At the ML-r2SCAN with HSE06 band edges level, Ga substituting for Bi (Ga_{Bi}) in Y3BiO3 [C2/m] (in the growth that favours it most) (remark: further charges may be stable) shows a formation energy with Fermi level in mid gap of -0.06 eV.

At the ML-HSE06 level, Li3TlTi2Nb2O12 [R3] shows a predicted band gap of 3.83 eV.

According to an ML model of the study of a defect (r2SCAN, against HSE06's band edges), a S self-interstitial (S_{i}) in KMnScS3 [Cmcm] (remark: further charges may be stable) has a defect's formation energy in mid-gap, under the growth that favours it of 1.17 eV.

According to ML-r2SCAN+rVV10, a palladium ditelluride (0001)/calcium fluoride (110) junction (remark: this method failed a lab check) has a work of separation of 0.29 J/m².

According to ML-r2SCAN+rVV10, (ZrO2)0.86(SrO)0.14 glass (remark: a learned potential made the glass) has a Young's modulus of 122 GPa.

According to ML-r2SCAN+rVV10, Li2Mo3Se3S [P1] has a predicted band gap of 1.46 eV.

According to ML-r2SCAN+rVV10 with HSE06 band edges, a Rb self-interstitial (Rb_{i}) in RbYS2 [R-3m] (remark: further charges may be stable) has a transition level above valence band (+1/0) of 3.19 eV.

According to ML-r2SCAN+rVV10 with HSE06 band edges, monolayer BiOI on 1T-TaS2 (remark: this method failed a lab check) has an electron barrier of 0.45 eV.

According to ML-r2SCANh, Ba2InTaO6 [Fm-3m] has an electronic permittivity of 4.14.

According to ML-r2SCAN+rVV10 with HSE06 band edges, Pmn21 Cu2ZnSiS4(010) on P42/mnm MgF2(100) has a valence offset (film less substrate) of 5.77 eV.

According to ML-HSE06 with spin–orbit coupling, Ge0.8125Si0.1875/Si0.75Ge0.15625Sn0.09375 (substrate: Ge(001)) (remark: this method failed a lab check) has a hole barrier from the first layer into the second of 0.25 eV.

At the ML-r2SCAN level, LiI2 [Pmn21] shows a bulk modulus of 12.3 GPa.

At the ML-r2SCAN0 level, Y3Er2Tm3O12 [R-3] shows a static dielectric constant of 12.1.

According to ML-r2SCAN, AgGe2SbTe4 [R-3m] (at 300 K) has an isotopically pure lattice thermal conductivity of 0.83 W/(m K).

According to an ML model of a dielectric-dependent hybrid with spin–orbit coupling, PbTiO3/PbHfO3 on SrTiO3(001) (remark: this method failed a lab check) has a hole barrier from the first layer into the second of 0.27 eV.

According to ML-r2SCAN, Sr3Ni2Ga4 [C2/m] has a plasma frequency of 3.19 eV.